ML-HSE06 with spin–orbit coupling gives In0.9375Ga0.0625As/GaAs0.0625Sb0.9375 on AlSb(001) (remark: this method failed a lab check) an electron barrier from the first layer into the second of 0.74 eV.
ML-DFT (r2SCAN) gives B and Ni on each other's sites in Sr$_{12}$Ni$_{16}$B$_{16}$As$_{3}$C$_{9}$ (I$\bar{4}$m2) (charge: 0) an energy to exchange two nearby atoms of 2.08 eV.